At the ML-r2SCAN meta-GGA level, a-Co₃Mo₈₂Nb₁₅ (remark: a learned potential made the glass) shows a density of 9.64 g/cm³. At the ML-r2SCAN+rVV10 level, non-crystalline Al₀.₆₁Nb₀.₂₁Y₀.₁₈O₁.₇₁ (remark: a learned potential made the glass) shows a density of 4.08 g/cm³. At the ML-r2SCAN, from the Fermi surface level, MnCu₃Mo₇Pd₂₈ in Pmm2 shows a mean plasma frequency of 2.84 eV. According to ML-HSE06 hybrid DFT, Ge on Sm's site in LaSm3Fe4O12 in Pm (remark: further charges may be stable; 4f levels left out) has a transition level above valence band (+1/0) of 2.43 eV. At the ML-r2SCAN meta-GGA level, the (130) RuOs₂B₆ surface in Pmmn shows a surface energy of 2.73 J/m2. At the ML-r2SCAN+rVV10 level, La₂Tl₄Si₃Te₃O₁₂ in P1̄ shows a mean electron mass of 0.69 m_e. According to ML-r2SCAN+rVV10 with HSE06 band edges, Sr on Au's site in Au2(WO3)2(WO4) in Cmc21 (remark: further charges may be stable) has a transition level above valence band (+1/0) of 1.79 eV. At the ML-r2SCAN+rVV10 with HSE06 band edges level, N on S's site in Mg4Te3S in Pmn21 (remark: further charges may be stable) shows a transition level above valence band (0/-1) of 0.53 eV. At the ML-r2SCAN+rVV10 level, Rb₇Na₁₉UTa₇Se₃₃ in I4̄2m (remark: without LO-TO splitting) shows a top optical phonon of 307 cm-1. According to ML-HSE06 hybrid DFT, Zn3ZrTi2O9 in P-3m1 has an estimated band gap of 4.01 eV. At the ML-r2SCAN with HSE06 band edges level, a fluorine-on-oxygen substitution in laurionite-type Pb(OH)I (remark: further charges may be stable) shows a transition level above valence band (+1/0) of 2.60 eV. At the ML-r2SCAN meta-GGA level, Ir₃Sb in contact with amorphous Al₂O₃ (remark: a learned potential made the glass) shows a unrelaxed work of separation of 0.44 J/m². According to ML-HSE06 + spin-orbit coupling, the In₀.₁₂₅Ga₀.₈₇₅As–Si₀.₁₅₆₂₅Ge₀.₈₄₃₇₅ heterointerface grown on Ge(110) (remark: this method failed a lab check) has an electron barrier from the first layer into the second of 0.08 eV. According to ML-r2SCAN meta-GGA, HfRu deposited on In₂AsP(001) has an interface energy of 0.67 J/m². According to ML-r2SCAN+rVV10 with HSE06 band edges, P63mc BeO(0001)A on I-42m Cu2CdGeSe4(001) has a valence offset (film less substrate) of -3.23 eV. At the ML-r2SCAN+U level, TaGeSbO6 in P42nm shows a mean electron mass of 1.47 m_e. According to ML-r2SCAN meta-GGA, Sc₂TlAl in P4/mmm has an estimated band gap of 0.00 eV. At the ML model of the study of adsorption in HSE06+D4 (starting from r2SCAN's structures) level, the (111) surface of SrPdIn2 in Cmcm shows an adsorption energy of CO by HSE06+D4 of -0.91 eV. According to ML-r2SCAN meta-GGA, non-crystalline Hf₀.₅₆Sr₀.₄₄OxNy (N/(N+O) = 0.2) (remark: a learned potential made the glass) has a static dielectric constant of 15.9. According to ML-r2SCAN+rVV10, BaHfBi2TeS5 in R-3c has a hole mass of 0.81 m_e. According to ML-r2SCAN with HSE06 band edges, the oxygen vacancy in Sr₂PtGeO₆ in P2₁/c (remark: further charges may be stable) has a transition level above valence band (+1/0) of 1.02 eV. At the ML-HSE06 hybrid DFT level, the antimony vacancy in MgCdSi₂Sb₄ in I4̄ (remark: further charges may be stable) shows a transition level above valence band (+1/0) of 0.24 eV. At the ML-r2SCAN meta-GGA level, TiC on GaAs(001) shows an interface energy of 0.69 J/m². According to ML-r2SCAN meta-GGA, Zr₁₂Ta₅C₁₆O₂ in P3̄m1 has an estimated band gap of 0.00 eV. At the ML-r2SCAN meta-GGA level, Ag₅Al₃F₁₄ in P4/mnc shows a mean electron mass of 0.57 m_e. At the ML-HSE06 on a learned potential's paths level, fluorine diffusion via vacancies in Na₄LiMnOF₅ in C2/m (ion charge: -1, path: the easiest) shows a migration barrier of 0.60 eV. At the ML-HSE06 hybrid DFT level, the hydrogen vacancy in C₁₅H₁₈Br₂O₂Se in P1̄ (remark: further charges may be stable) shows a transition level above valence band (+1/0) of 1.00 eV. According to ML-DFT (PBEsol), KLa₅Hf₅O₁₈ in R3 (remark: without LO-TO splitting) has a top optical phonon of 743 cm-1. According to ML-r2SCAN+rVV10, Sc₄FeCuBi₃ in P4mm has an energy of formation of -0.47 eV/atom. At the ML-r2SCAN+rVV10 level, non-crystalline B₀.₅₂Ca₀.₄₈OxNy (N/(N+O) = 0.43) (remark: a learned potential made the glass) shows a density of 2.61 g/cm³. According to ML-r2SCAN+rVV10, Cmce LaOS(201) on P-43m Cu3NbSe4(110) (remark: this method failed a lab check) has a work of separation of 0.88 J/m². At the ML-r2SCAN meta-GGA level, crystalline Ta3MoC4 on amorphous Al2O3 (remark: a learned potential made the glass; this method failed a lab check) shows an effective work function of 3.97 eV.